Surrogate-model predictions

[surrogate HSE06] wurtzite GaN, Sc substituting for Ga paired with one Y atom in place of a host Ga atom at nearest-neighbour distance: binding energy (attraction positive) for Sc_Ga(0) + Y_Ga(0) → Sc_Ga–Y_Ga(0) = 0 eV
[ML-predicted HSE06] diamond cubic Si in Fd-3m, Co_i-O_i complex: binding energy (positive if they attract) (Co_i(0) + O_i(0) → Co_i–O_i(0)) = 0.39 eV
[ML-HSE06] bixbyite In2O3, Sn_In substitutional defect directly beside the Co interstitial: energy gain upon Sn_In(+1) + Co_i(+2) → Sn_In–Co_i(+3) = -0.85 eV
[ML-predicted HSE06] BeO in P63mc, Ge_i in charge state 0, wurtzite: rate-limiting migration barrier = 0.85 eV
[ML-HSE06] wurtzite AlN, interstitial Cr atom [+2]: diffusion barrier = 2.39 eV
[surrogate HSE06] 3C-SiC, Bi_C-Cl_C pair: binding energy evaluated at the conduction band's bottom = 0.49 eV
[ML-estimated HSE06] α-Al2O3, C_Al-I_O complex (remark: shallow levels aren't counted): transition level below conduction band (+1/0) = 3.56 eV
[surrogate HSE06] zinc-blende ZnS in F-43m, extra H atom between lattice sites adjacent to Li at a site normally held by Zn (remark: shallow levels aren't counted): transition level for 0/-2 relative to the VBM = 2.87 eV
[ML-predicted HSE06] monoclinic ZrO2, nearest-neighbor pair of a Fe atom occupying a Zr site and As replacing an O atom: binding energy (attraction positive) for As_O(+7) + Fe_Zr(0) → As_O–Fe_Zr(+7) = 1.57 eV
[surrogate HSE06] fluorite CaF2, nearest-neighbor pair of a vacant F site and Te on the F site (remark: shallow levels aren't counted): 0/-1 transition level relative to the CBM (downward) = 0.83 eV
[surrogate r2SCAN] Pt, Zn(Pt) diffusing via V(Pt), fcc: long-range migration barrier = 1.25 eV
[estimated HSE06] CdTe in F-43m, migration of interstitial C, zinc-blende, charge -2: migration energy = 1 eV
[ML-predicted HSE06] rutile SnO2 in P42/mnm, interstitial Cr beside an In atom occupying a Sn site (remark: shallow levels aren't counted): transition level above valence band (+1/0) = 2.75 eV
[estimated HSE06] GaAs, substitutional Cl on the As sublattice diffusing with a As vacancy in charge state +1, zinc-blende: hopping barrier for long-range diffusion = 2.62 eV
[ML-predicted HSE06] β-Ga2O3 in C2/m, V_Ga defect next to an interstitial O atom: neutral-state association energy = 2.35 eV
[surrogate HSE06] orthorhombic Si2N2O, F_i interstitial beside Ga substituting for Si (remark: shallow levels aren't counted): thermodynamic -1/-2 level above the valence band = 2.16 eV
[surrogate HSE06] alpha-quartz SiO2 in P3221, complex of a Mg_Si substitution and substitutional Zn on the Si sublattice (remark: shallow levels aren't counted): transition level below conduction band (-3/-4) = 2.91 eV
[surrogate HSE06] monoclinic HfO2, extra K atom between lattice sites adjacent to Re at a site normally held by Hf (remark: shallow levels aren't counted): transition level below conduction band (0/-1) = 1.08 eV
[ML-predicted HSE06] hexagonal La2O3, N at an O site next to W at a La site: complex binding energy, N_O(+2) + W_La(+3) → N_O–W_La(+5) = 0.19 eV
[ML-estimated HSE06] cubic Y2O3 in Ia-3, nearest-neighbor pair of a K interstitial and Li in place of one Y atom (remark: shallow levels aren't counted): ε(+1/0) measured down from the conduction band edge = 4.67 eV
[ML-HSE06] hexagonal BN, Ti on B's site next to interstitial Cu (remark: shallow levels aren't counted): E(0/-1) − E_VBM = 4.85 eV
[ML-estimated HSE06] InGaZnO4 in P2/m, Si on Zn's site next to interstitial F, an ordered alloy: complex binding energy, Si_Zn(+2) + F_i(0) → Si_Zn–F_i(+2) = 0.08 eV
[surrogate HSE06] rutile GeO2, Si atom occupying a Ge site beside a Ca_Ge substitution: complex binding energy, Ca_Ge(-1) + Si_Ge(0) → Ca_Ge–Si_Ge(-1) = 0.36 eV
[ML-estimated r2SCAN] YOF in R-3m, Fe interstitial with charge +3, rhombohedral: migration barrier = 2.19 eV